Estimates, from a fitted model

For each compound: ML-estimated band gap [electronvolts]; ML-estimated ΔH_f [eV atom⁻¹]; ML-estimated rigidity modulus [GPa]; ML-estimated volume per atom [Å³]
NaY3(BrO2)2 = 5.59 -3.3 32.6 17.92
ErPSe₄ = 1.89 -1.0 16.5 26.1
V₄ReSe₈ = 0.30 -0.79 36.5 19.12
OTe = 2.18 -0.8 24.0 18.92
CdC₂(TeSb)₂ = 1.03 0.35 9.8 26.4
P21/c RbGaS3 = 2.84 -1.0 10.6 26.8
AgBS₂ = 3.36 -0.36 22.8 16.60
LiGa₀.₄In₀.₆Te₂ = 1.79 -0.70 11.9 30.7
CdIn1.84Tl0.16Te4 = 1.21 -0.43 14.3 34.4
RbAsCu₀.₀₈Pb₀.₉₂O₄ = 2.94 -1.6 16.9 18.10
Ba₁₀Ga₂GeSe₃S₁₂ = 2.68 -2.0 22.6 28.1
Cs₃NaO₉ = 1.94 -0.9 7.4 20.7
BaLi₂GeSe₃.₈₈S₀.₁₂ = 2.48 -1.3 18.2 25.2
NaEuTiBi₂O₇ = 2.56 -2.4 47.9 13.78
Tl2Bi3S7I = 1.20 -0.35 15.5 27.1
Cs15RbMgBiSb24 = 0.55 -0.46 7.8 43.7